| compound | space group | functional | result |
|---|---|---|---|
| LaMnSi2 | #11 | ML-r2SCAN, quasi-harmonic to first order | mean linear thermal expansion at 300 K by r2SCAN 12.2 10⁻⁶/K |
| AgLaTe2 | #156 | ML-r2SCAN+rVV10, quasi-harmonic to first order | mean linear thermal expansion at 300 K by r2SCAN 9.2 10⁻⁶/K |
| Zr3Co2In3 | #10 | ML-r2SCAN, quasi-harmonic to first order | mean linear thermal expansion at 300 K by r2SCAN 10.5 10⁻⁶/K |
| Sr3N | #182 | ML-r2SCAN meta-GGA | mean linear thermal expansion at 300 K 16.0 ppm/K |